# Learned estimates of DFT results for known or invented materials

ML-r²SCAN+U shifted to the HSE06 gap run on rhombohedral GaBi25O39 [R3] finished: Abbe number = 16.9